Estimates for ideal, clean interfaces

| crystal | method | remark | interfacial work of separation [J/m²] |
|---|---|---|---|
| TaN(100) (Fm3̄m)/PaAs₂(001) (P4/nmm) stack | estimated r²SCAN+rVV10 | - | 1.63 |
| Pm-3m LaPb3(100) on I-4 Cu2ZnSnS4(100) | estimated r²SCAN+rVV10 | this method failed a lab check: work of separation | 1.39 |
| Sr-terminated SrZrO₃(101)/Rh(111) interface | estimated r²SCAN+rVV10 | this method failed a lab check: a work of adhesion's change between two substrates | 1.16 |
| CoAl(111) (Pm3̄m)/Sb₂TeSe₂(0001) (R3m) stack | estimated r²SCAN+rVV10 | this method failed a lab check: work of separation | 2.13 |
| IrO₂(110) (P4₂/mnm)/NbRu(101) (P4/mmm) stack | estimated r²SCAN+rVV10 | - | 4.55 |
| BeSe(111)A (F4̄3m)/Cs₂O(0001) (R3̄m) stack | estimated r²SCAN+rVV10 | - | 0.43 |
| ZnO(101̄0) (P6₃mc)/BaTe(100) (Fm3̄m) stack | estimated r²SCAN+rVV10 | - | 1.34 |
| Im-3m Nb(110) on I41/amd ZrSiO4(110) | estimated r²SCAN+rVV10 | this method failed a lab check: work of separation | 1.72 |